Machine-learning estimates, not calculations

* theta-Al2O3 [C2/m], Cd on Al's site next to interstitial Fe: surrogate hybrid DFT (HSE06) association energy for Cd_Al⁻¹ + Feᵢ⁰ -> (Cd_Al-Feᵢ)⁻¹ (positive means attraction) 0.35 eV
* alpha-gallium nitride, gallium divacancy (V_Ga–V_Ga): estimated hybrid DFT (HSE06) association energy for V_Ga⁻² + V_Ga⁻² -> (V_Ga-V_Ga)⁻⁴ (positive means attraction) -0.75 eV
* diamond cubic silicon [#227], Fe-C pair (Feᵢ–Cᵢ): ML-estimated hybrid DFT (HSE06) association energy for Cᵢ⁻¹ + Feᵢ⁰ -> (Cᵢ-Feᵢ)⁻¹ (positive means attraction) 1.47 eV
* cubic yttrium oxide, vacancy-Mo pair (V_O–Mo_Y): surrogate hybrid DFT (HSE06) association energy for Mo_Y⁻¹ + V_O⁰ -> (Mo_Y-V_O)⁻¹ (positive means attraction) 1.16 eV
* cuprite cuprous oxide, complex formed by interstitial vanadium and a Mn substitutional on Cu: estimated hybrid DFT (HSE06) association energy for EF at the CBM (positive means attraction) 0.82 eV
* 4H-silicon carbide, Cr-vacancy pair (Crᵢ–V_Si): ML-hybrid DFT (HSE06) association energy for V_Si⁻² + Crᵢ⁺¹ -> (V_Si-Crᵢ)⁻¹ (positive means attraction) 4.74 eV
* diamond (carbon), Sn-Si pair (Sn_C–Si_C): ML-predicted hybrid DFT (HSE06) association energy for EF at the VBM (positive means attraction) -1.79 eV
* monoclinic zirconia [#14], Re-O pair (Re_Zr–O_Zr): ML-hybrid DFT (HSE06) association energy for O_Zr⁻⁴ + Re_Zr⁰ -> (O_Zr-Re_Zr)⁻⁴ (positive means attraction) 1.01 eV
* wurtzite aluminum nitride, Zr-Sc pair (Zr_Al–Sc_Al): ML-hybrid DFT (HSE06) association energy for Sc_Al⁰ + Zr_Al⁻¹ -> (Sc_Al-Zr_Al)⁻¹ (positive means attraction) 0.58 eV
* IGZO (InGaZnO₄) [#10], Ta-Hf pair (Ta_In–Hf_Ga), ordered mixed crystal: estimated hybrid DFT (HSE06) association energy for Hf_Ga⁺¹ + Ta_In⁺² -> (Hf_Ga-Ta_In)⁺³ (positive means attraction) -0.32 eV
* zinc-blende cadmium telluride, Sb-La pair (Sb_Cd–La_Cd): ML-predicted hybrid DFT (HSE06) association energy for EF at the VBM (positive means attraction) -0.15 eV
* zinc-blende GaAs [F-43m], Si on Ga's site next to interstitial Fe: ML-hybrid DFT (HSE06) association energy for neutral pair from neutral constituents (positive means attraction) 0.08 eV
* zinc-blende ZnTe, C-C pair (Cᵢ–C_Zn): ML-predicted hybrid DFT (HSE06) association energy for C_Zn⁰ + Cᵢ⁻² -> (C_Zn-Cᵢ)⁻² (positive means attraction) 1.83 eV
* monoclinic hafnium oxide, Co-Lu pair (Coᵢ–Lu_Hf): ML-predicted hybrid DFT (HSE06) association energy for Lu_Hf⁻¹ + Coᵢ⁺² -> (Lu_Hf-Coᵢ)⁺¹ (positive means attraction) 0.66 eV
* alpha-quartz silica [#154], Ca-C pair (Ca_Si–C_O): ML-predicted hybrid DFT (HSE06) association energy for C_O⁺² + Ca_Si⁰ -> (C_O-Ca_Si)⁺² (positive means attraction) 7.65 eV
* 2H-molybdenum disulfide [#194], O-La pair (O_S–La_Mo): surrogate hybrid DFT (HSE06) association energy for La_Mo⁺¹ + O_S⁰ -> (La_Mo-O_S)⁺¹ (positive means attraction) 0.94 eV
* rutile TiO2 [P42/mnm], Ga on Ti's site next to P on O's site: estimated hybrid DFT (HSE06) association energy for EF at midgap (positive means attraction) 1.02 eV
* disilicon dinitride oxide (Si₂N₂O) [#36], Li-Cl pair (Liᵢ–Clᵢ): ML-hybrid DFT (HSE06) association energy for Clᵢ⁻¹ + Liᵢ⁻¹ -> (Clᵢ-Liᵢ)⁻² (positive means attraction) 0.88 eV
* alpha-tin monoxide, Ti-Cd pair (Ti_Sn–Cd_Sn): estimated hybrid DFT (HSE06) association energy for neutral pair from neutral constituents (positive means attraction) 0.09 eV
* zinc-blende indium phosphide, C-C pair (Cᵢ–Cᵢ): surrogate hybrid DFT (HSE06) association energy for EF at the VBM (positive means attraction) 1.04 eV
* zinc-blende gallium antimonide, F-F pair (Fᵢ–Fᵢ): ML-predicted hybrid DFT (HSE06) association energy for neutral pair from neutral constituents (positive means attraction) 0.84 eV
* c-indium oxide, Sr-F pair (Sr_In–F_O): ML-predicted hybrid DFT (HSE06) association energy for EF at midgap (positive means attraction) 0.76 eV
* zinc-blende ZnSe, O-Mg pair (Oᵢ–Mg_Zn): ML-hybrid DFT (HSE06) association energy for Mg_Zn⁰ + Oᵢ⁰ -> (Mg_Zn-Oᵢ)⁰ (positive means attraction) 0.29 eV
* boron nitride (BN) [#216], Ni-Si pair (Niᵢ–Si_N): estimated hybrid DFT (HSE06) association energy for Si_N⁺¹ + Niᵢ⁺¹ -> (Si_N-Niᵢ)⁺² (positive means attraction) 0.92 eV